Surrogate-model predictions

According to ML-estimated r2SCAN+rVV10, P6_3/mmc Os(0001) on top of R-3m PtCoO2(0001) has an interface separation energy of 6.89 J m-2.

According to ML-estimated r2SCAN+rVV10, P4/mmm NbIr(101) on top of Fm-3m Pt(100) has an interface separation energy of 5.39 J m-2.

According to ML-estimated r2SCAN+rVV10, I4/m Nb21S8(110) on top of Fm-3m ZrN(100) has an interface separation energy of 3.81 J m-2.

According to ML-estimated r2SCAN+rVV10, I4/mmm TiAl3(001) on F-43m SiC(100) (remark: this method failed a lab check: work of separation) has an interface separation energy of 4.95 J m-2.